Predictions of a model fitted to DFT for known or invented materials (not first-principles results)

Mg14CdMnO16 in P4/mmm, No. 123 | ML-DFT-r2SCAN | ion-clamped dielectric constant: 3.27
MnAl2Sb2(PO4)6 in P21/c, No. 14 | ML-DFT-HSE06 | ion-clamped dielectric constant: 2.61
BPu3N5 in P4/ncc, No. 130 | ML-r2SCANh | ion-clamped dielectric constant: 10.2
Tl3TaTe4 in I-43m, No. 217 | ML-r2SCAN and r2SCAN+rVV10 | ion-clamped dielectric constant: 9.4